Machine-learning estimates, not calculations

monoclinic hafnium oxide (P2₁/c, no. 14), interstitial vanadium atom paired with Cu substituting for Hf by ML-estimated hybrid DFT (HSE06) => binding energy (positive if they attract) (Cu_Hf(-1) + vanadium_i(+3) → Cu_Hf–vanadium_i(+2)) 2.12 eV
monoclinic ZrO2 (P21/c), Mn on Zr's site next to Sr on Zr's site by ML-hybrid DFT (HSE06) (remark: shallow levels aren't counted) => transition level below conduction band (+2/+1) 4.77 eV